{"formula": "Ga1 Hf2 O4", "sg": "P21/m", "case": "(11-1) surface plane", "xc": "ML-DFT (r2SCAN)", "workfunction [eV]": 3.50}
{"formula": "P1 S2 Y4", "sg": "C2/m", "case": "(20-1) surface plane", "xc": "ML-DFT (r2SCAN)", "workfunction [eV]": 3.24}
{"formula": "MgRh2", "sg": "Fd-3m", "case": "(100) surface", "xc": "ML-DFT (r2SCAN)", "workfunction [eV]": 4.32}
{"formula": "Ag3 Au12 Sc1", "sg": "P4/mmm", "case": "(001) surface plane", "xc": "ML-DFT (r2SCAN)", "workfunction [eV]": 4.78}